A fitted model's guesses for possibly hypothetical materials (not calculations)

Task: estimate the ML-hybrid DFT (HSE06) result for La4VP3O16 (Cmcm).
Answer: ion-clamped dielectric constant 3.24